Machine-learning estimates for possibly hypothetical materials

1. Be₂KPH₂ (space group Cmcm): ML-r²SCAN shifted to the HSE06 gap efficiency of an ideal solar cell 0.5 μm thick by direct absorption 0.1 %
2. PaLaO₄ (space group Pbcm): ML-r²SCAN shifted to the HSE06 gap with spin–orbit coupling efficiency of an ideal solar cell 0.5 μm thick by direct absorption 0.0 %
3. Sm₃NaSiS₇ (space group P6₃): ML-r²SCAN shifted to the HSE06 gap efficiency of an ideal solar cell 0.5 μm thick by direct absorption 1.5 %
4. Mg₂ZnF₇ (space group C2): ML-r²SCAN shifted to the HSE06 gap efficiency of an ideal solar cell 0.5 μm thick by direct absorption 22.3 %
5. CdAlSbS (space group Pmn21): ML-r²SCAN+rVV10 shifted to the HSE06 gap efficiency of an ideal solar cell 0.5 μm thick by direct absorption 21.8 %
6. RaCO₃ (space group P2₁): ML-r²SCAN shifted to the HSE06 gap efficiency of an ideal solar cell 0.5 μm thick by direct absorption 0.0 %
7. Ta₄Ba₃O₁₃ (space group C2/c): ML-r²SCAN shifted to the HSE06 gap efficiency of an ideal solar cell 0.5 μm thick by direct absorption 0.1 %
8. Cr₄Ba₄O₁₁ (space group Pm): ML-r²SCAN shifted to the HSE06 gap efficiency of an ideal solar cell 0.5 μm thick by direct absorption 18.6 %
9. EuGeBr₄ (space group C2/m): ML-r²SCAN+rVV10 shifted to the HSE06 gap efficiency of an ideal solar cell 0.5 μm thick by direct absorption 13.6 %
10. Ni₅Hf₂LiO₁₀ (space group Pnnm): ML-r²SCAN+U shifted to the HSE06 gap efficiency of an ideal solar cell 0.5 μm thick by direct absorption 23.8 %
11. RbYbI₄ (space group C2/m): ML-r²SCAN+rVV10 shifted to the HSE06 gap efficiency of an ideal solar cell 0.5 μm thick by direct absorption 23.4 %
12. ZnCuNa₂F₈ (space group Cmmm): ML-r²SCAN+U shifted to the HSE06 gap efficiency of an ideal solar cell 0.5 μm thick by direct absorption 16.2 %
13. RhBaFrF₆ (space group Imma): ML-r²SCAN shifted to the HSE06 gap efficiency of an ideal solar cell 0.5 μm thick by direct absorption 0.5 %
14. Nb₂BaRb₂O₇ (space group P2₁/c): ML-r²SCAN shifted to the HSE06 gap efficiency of an ideal solar cell 0.5 μm thick by direct absorption 0.1 %
15. KGaS₂O₈ (space group C2/m): ML-r²SCAN shifted to the HSE06 gap efficiency of an ideal solar cell 0.5 μm thick by direct absorption 0.0 %
16. PbGe₂S₃ (space group P3m1): ML-r²SCAN+rVV10 shifted to the HSE06 gap efficiency of an ideal solar cell 0.5 μm thick by direct absorption 25.3 %
17. RbTl₃S₂O₆F₆ (space group P6₃mc): ML-r²SCAN shifted to the HSE06 gap efficiency of an ideal solar cell 0.5 μm thick by direct absorption 0.0 %
18. Rh₃NiIn₃Np₃KO₉ (space group P1): ML-r²SCAN shifted to the HSE06 gap efficiency of an ideal solar cell 0.5 μm thick by direct absorption 27.1 %
19. BiBa₃N (space group P2₁): ML-r²SCAN shifted to the HSE06 gap with spin–orbit coupling efficiency of an ideal solar cell 0.5 μm thick by direct absorption 23.8 %
20. ZnSr₂P₂ (space group Ibam): ML-r²SCAN+rVV10 shifted to the HSE06 gap efficiency of an ideal solar cell 0.5 μm thick by direct absorption 18.1 %
21. IrNaTl₂Br₆ (space group P3̄m1): ML-r²SCAN+rVV10 shifted to the HSE06 gap efficiency of an ideal solar cell 0.5 μm thick by direct absorption 2.6 %
22. Cs₄IBr₃ (space group Cmmm): ML-r²SCAN+rVV10 shifted to the HSE06 gap efficiency of an ideal solar cell 0.5 μm thick by direct absorption 0.0 %
23. GaGdI₆ (space group C2): ML-r²SCAN+rVV10 shifted to the HSE06 gap efficiency of an ideal solar cell 0.5 μm thick by direct absorption 5.6 %
24. Cr₃Sr₅O₁₂F (space group P2₁): ML-r²SCAN+U shifted to the HSE06 gap efficiency of an ideal solar cell 0.5 μm thick by direct absorption 9.3 %
25. VPu₂Cl₈ (space group P1): ML-r²SCAN+U+rVV10 shifted to the HSE06 gap efficiency of an ideal solar cell 0.5 μm thick by direct absorption 13.2 %
26. CsHClBr (space group Pm): ML-r²SCAN+rVV10 shifted to the HSE06 gap efficiency of an ideal solar cell 0.5 μm thick by direct absorption 0.0 %
27. MnNaF₅ (space group Pmmn): ML-r²SCAN+U shifted to the HSE06 gap efficiency of an ideal solar cell 0.5 μm thick by direct absorption 0.1 %
28. Pd₃BeS₄O₁₆ (space group P1̄): ML-r²SCAN shifted to the HSE06 gap efficiency of an ideal solar cell 0.5 μm thick by direct absorption 1.7 %
29. ScYBa₂Se₅ (space group P4/nmm): ML-r²SCAN+U shifted to the HSE06 gap efficiency of an ideal solar cell 0.5 μm thick by direct absorption 7.8 %
30. GaRb₃S₃ (space group P2₁/c): ML-r²SCAN shifted to the HSE06 gap efficiency of an ideal solar cell 0.5 μm thick by direct absorption 0.1 %
31. N₂H₈PbCl₆ (space group Fm3̄m): ML-r²SCAN+rVV10 shifted to the HSE06 gap efficiency of an ideal solar cell 0.5 μm thick by direct absorption 1.4 %
32. O₁₉H₁₅N₂P (space group P1̄): ML-r²SCAN+rVV10 shifted to the HSE06 gap efficiency of an ideal solar cell 0.5 μm thick by direct absorption 0.0 %